Surrogate-model predictions

ZnTe in F-43m, La atom occupying a Zn lattice site adjacent to a Mg atom occupying a Zn lattice site
functional: ML-HSE06
binding energy for (La(Zn)–Mg(Zn))^+ from La(Zn)^+ + Mg(Zn)^0 (energy released on pairing): 0.07 eV

GeO2 in P3_121, interstitial Cr (Cr(i)) diffusion, α-quartz, q = +4
functional: ML-predicted HSE06
migration barrier: 1.01 eV

ordered Hf0.5Zr0.5O2 in Pc, Mg atom occupying a Zr lattice site adjacent to a W atom occupying a Zr lattice site, compositionally ordered alloy
functional: ML-estimated HSE06
binding energy for (Mg(Zr)–W(Zr))^3- from Mg(Zr)^2- + W(Zr)^- (energy released on pairing): -0.18 eV

baddeleyite-type HfO2, S atom occupying an O lattice site adjacent to an interstitial C atom
functional: ML-estimated HSE06
remark: shallow levels aren't counted
charge-state transition level (4+/2+) referenced to the VBM: 2.86 eV

InP in F-43m, diffusion of P-site C via P vacancies, zinc-blende, q = 0
functional: estimated r2SCAN
migration barrier: 2.22 eV

hexagonal La2O3 in P-3m1, P on La's site next to W on La's site
functional: surrogate HSE06
binding energy for (P(La)–W(La))^- from P(La)^2- + W(La)^+ (energy released on pairing): 1.47 eV

bixbyite In2O3, Al atom occupying an In lattice site adjacent to a S atom occupying an O lattice site
functional: ML-estimated HSE06
binding energy for (Al(In)–S(O))^4+ from Al(In)^0 + S(O)^4+ (energy released on pairing): 1.15 eV

Al2O3 in C2/m, interstitial As (As(i)) diffusion, θ-phase, q = +5
functional: estimated r2SCAN
migration barrier: 2.18 eV

beta-Si3N4, C atom occupying a Si lattice site adjacent to a Ca atom occupying a Si lattice site
functional: ML-estimated HSE06
remark: shallow levels aren't counted
charge-state transition level (-/2-) referenced to the VBM: 2.19 eV

wurtzite GaN in P63mc, Sc on Ga's site next to interstitial Mn
functional: ML-HSE06
binding energy for (Sc(Ga)–Mn(i))^3+ from Sc(Ga)^0 + Mn(i)^3+ (energy released on pairing): 0.28 eV

anatase TiO2 in I4_1/amd, Si atom occupying a Ti lattice site adjacent to an interstitial Be atom
functional: surrogate HSE06
binding energy for Fermi level at the host's own trapped hole's level (energy released on pairing): 0.2 eV

zincblende GaSb, Se atom occupying a Sb lattice site adjacent to a Zn atom occupying a Ga lattice site
functional: ML-predicted HSE06
binding energy for (Se(Sb)–Zn(Ga))^0 from Se(Sb)^+ + Zn(Ga)^- (energy released on pairing): 0.47 eV